Surrogate-model predictions

We ran ML-HSE06 on a Te–F defect pair (Te_C–F_i) in 4H-carborundum and found that its complex binding energy (positive if bound) for Te_C^•• + F_i^• → (Te_C-F_i)^••• is -0.42 eV. We ran ML-predicted HSE06 on a Cd–vacancy defect pair (CdAl–VAl) in theta-aluminum(III) oxide (C2/m, no. 12) and found that its complex binding energy (positive if bound) for neutral pair from neutral constituents is 0.77 eV. When Ar hopping between interstitial positions in wurtzite aluminium nitride (P6_3mc, no. 186) (q = 0) is calculated with surrogate HSE06, the migration barrier is 1.08 eV. We ran ML-predicted r2SCAN on Ru hopping between interstitial positions in polar orthorhombic hafnium(IV) oxide (Pca2_1, no. 29) (q = +1) and found that its migration barrier is 2.5 eV.